# Neural-network predictions for possibly hypothetical materials

With ML-r²SCAN, we obtain for GdLiBaKF7 (C2/m, no. 12) an effective hole mass of 19.3 mₑ.

With ML-r2SCAN+rVV10, we obtain for CoLa2BaS5 (I4/mcm, no. 140) an effective hole mass of 1.79 mₑ.

With ML-r²SCAN, we obtain for Mg38PbO39 (I4/m, no. 87) an effective hole mass of 2.84 mₑ.

With ML-r2SCAN+rVV10, we obtain for NaTl2InI4 (P2/m) an effective hole mass of 0.36 mₑ.

Calculations on CuRbO2 (Cmcm, no. 63) with ML-r²SCAN yield an effective hole mass of 3.22 mₑ.

Calculations on Ca2HfO4 (P21/c) with ML-r²SCAN yield an effective hole mass of 4.2 mₑ.

Calculations on HgNaCsS2 (I-4m2, no. 119) with ML-r2SCAN+rVV10 yield an effective hole mass of 1.23 mₑ.

With ML-r²SCAN, we obtain for Co2Mg3H12 (P-4m2, no. 115) an effective hole mass of 13.5 mₑ.

Calculations on Fe6NiBaO11 (P4/mmm, no. 123) with ML-r2SCAN+U yield an effective hole mass of 1.51 mₑ.

Calculations on Cs2Se3 (Cmc21, no. 36) with ML-r2SCAN+rVV10 yield an effective hole mass of 4.1 mₑ.

Calculations on ZnCu2SiO4 (Pmn21, no. 31) with ML-r²SCAN yield an effective hole mass of 4.1 mₑ.

With ML-r2SCAN+rVV10, we obtain for Tl3TaSe4 (I-43m) an effective hole mass of 0.92 mₑ.

With ML-r²SCAN, we obtain for BiIn2GdTe2O12 (P212121, no. 19) an effective hole mass of 5.4 mₑ.

With ML-r2SCAN, averaged at 300 K, over all directions, we obtain for Ga2Ag2SeS3 (C2, no. 5) a mean hole effective mass mh* of 0.88 mₑ.

Calculations on CdKPO4 (Cmcm, no. 63) with ML-r²SCAN yield an effective hole mass of 2.10 mₑ.

Calculations on W7MoAg16S32 (P41212, no. 92) with ML-r²SCAN yield an effective hole mass of 1.63 mₑ.

With ML-r2SCAN+rVV10, we obtain for Ca2Ra2P2O (I4/mmm, no. 139) an effective hole mass of 0.47 mₑ.

Calculations on Sn2Cs4Br3Cl9 (Cmm2, no. 35) with ML-r²SCAN yield an effective hole mass of 3.3 mₑ.

Calculations on Be12Si8BAsO24 (P-43m, no. 215) with ML-r²SCAN yield an effective hole mass of 4.8 mₑ.

With ML-r2SCAN+rVV10, we obtain for AlMg16Te7As7 (Ibca, no. 73) an effective hole mass of 1.04 mₑ.

Calculations on MnNH·NH3 (P21/c) with ML-r2SCAN+U+rVV10 yield an effective hole mass of 3.5 mₑ.

With ML-r2SCAN+rVV10, we obtain for Ge17H13N3OS (P21, no. 4) an effective hole mass of 1.18 mₑ.

With ML-r²SCAN, we obtain for K2Tm(NO3)5·2H2O (Fdd2, no. 43) an effective hole mass of 39 mₑ.

Calculations on VNbTaO6 (P-31c, no. 163) with ML-r2SCAN+U yield an effective hole mass of 9.6 mₑ.